{"compound": "Cu₃GeSeTe₃", "space_group": "Cm, monoclinic", "method": "ML-r²SCAN", "mean sound speed [km/s]": 2.14}
{"compound": "WCrFe", "space_group": "P4/nmm, tetragonal", "method": "ML-r²SCAN", "mean sound speed [km/s]": 3.43}
{"compound": "LuIrB", "space_group": "Pnma, orthorhombic", "method": "ML-r²SCAN", "mean sound speed [km/s]": 2.39}
{"compound": "Hf₂PtNi₉", "space_group": "P4/mmm, tetragonal", "method": "ML-r²SCAN", "mean sound speed [km/s]": 3.01}
{"compound": "RbPdF₃", "space_group": "I4/mcm, tetragonal", "method": "ML-r2SCAN+U", "mean sound speed [km/s]": 2.20}
{"compound": "TiCuPdAu", "space_group": "I4̄m2, tetragonal", "method": "ML-r²SCAN", "mean sound speed [km/s]": 2.48}
{"compound": "ScAl₃Cu₂Ge₄", "space_group": "P2₁/m, monoclinic", "method": "ML-r²SCAN", "mean sound speed [km/s]": 3.18}
{"compound": "Mg₆UZn₂Br₂O₁₀", "space_group": "P1, triclinic", "method": "ML-r²SCAN", "mean sound speed [km/s]": 3.09}
{"compound": "Sc₇Nb₁₄Fe₃Ni₃Rh₉", "space_group": "P3, trigonal", "method": "ML-r²SCAN", "mean sound speed [km/s]": 3.09}
{"compound": "Ca₄ZnF₁₀", "space_group": "Pnnm, orthorhombic", "method": "ML-r²SCAN", "mean sound speed [km/s]": 3.51}
{"compound": "ordered Ba₀.₅Ca₀.₅Ga₂", "space_group": "P6/mmm, hexagonal", "method": "ML-r²SCAN", "mean sound speed [km/s]": 2.86}
{"compound": "In21Cu8SiB14Pd28", "space_group": "P21/m", "method": "ML-r²SCAN", "mean sound speed [km/s]": 2.54}
{"compound": "YTi₂Cu₂O₄Te₂", "space_group": "I4/mmm, tetragonal", "method": "ML-r2SCAN+rVV10", "mean sound speed [km/s]": 3.05}
{"compound": "LaGeGa₂Ca₄", "space_group": "P4/mmm, tetragonal", "method": "ML-r²SCAN", "mean sound speed [km/s]": 2.93}
{"compound": "La₂B₂Ir", "space_group": "Immm, orthorhombic", "method": "ML-r²SCAN", "mean sound speed [km/s]": 2.18}
{"compound": "Ti2Ni2Cu2GeGa", "space_group": "P-4m2", "method": "ML-r²SCAN", "mean sound speed [km/s]": 2.99}
{"compound": "La₂Y₂Ti₂O", "space_group": "I4/mmm, tetragonal", "method": "ML-r²SCAN", "mean sound speed [km/s]": 2.71}
{"compound": "Hf₄Nb₂MoN₃", "space_group": "P4/mbm, tetragonal", "method": "ML-r²SCAN", "mean sound speed [km/s]": 3.62}
{"compound": "ZnAg₂Sn₄", "space_group": "C2/m, monoclinic", "method": "ML-r²SCAN", "mean sound speed [km/s]": 1.70}
{"compound": "ordered YSb₀.₂P₀.₈", "space_group": "I4/m, tetragonal", "method": "ML-r2SCAN+rVV10", "mean sound speed [km/s]": 3.85}
{"compound": "Li6Sr2Mg", "space_group": "P4222", "method": "ML-r²SCAN", "mean sound speed [km/s]": 2.23}
{"compound": "La₃Ag₂In₂", "space_group": "R3̄m, rhombohedral", "method": "ML-r²SCAN", "mean sound speed [km/s]": 1.73}
{"compound": "AgBaGe₄", "space_group": "P4/mmm, tetragonal", "method": "ML-r²SCAN", "mean sound speed [km/s]": 2.21}
{"compound": "Si2BAs", "space_group": "P-4", "method": "ML-r²SCAN", "mean sound speed [km/s]": 5.65}
{"compound": "CoCu₂AgGe₂Au₂", "space_group": "P3m1, trigonal", "method": "ML-r²SCAN", "mean sound speed [km/s]": 1.67}
{"compound": "ordered In₀.₇₅Al₀.₂₅P", "space_group": "P4̄3m, cubic", "method": "ML-r²SCAN", "mean sound speed [km/s]": 3.34}
{"compound": "CaIn₂Bi₃", "space_group": "C2/c, monoclinic", "method": "ML-r²SCAN", "mean sound speed [km/s]": 1.25}
{"compound": "Ca₂ScPd₂", "space_group": "P4/mbm, tetragonal", "method": "ML-r²SCAN", "mean sound speed [km/s]": 2.51}
{"compound": "CoNi₅Al₆", "space_group": "Cmmm, orthorhombic", "method": "ML-r²SCAN", "mean sound speed [km/s]": 4.39}
{"compound": "LaTiP₄", "space_group": "Pbam, orthorhombic", "method": "ML-r²SCAN", "mean sound speed [km/s]": 3.96}
{"compound": "MgNi₂Al₂", "space_group": "P4/mbm, tetragonal", "method": "ML-r²SCAN", "mean sound speed [km/s]": 4.18}
{"compound": "LiMn4S8", "space_group": "F-43m", "method": "ML-r²SCAN", "mean sound speed [km/s]": 3.07}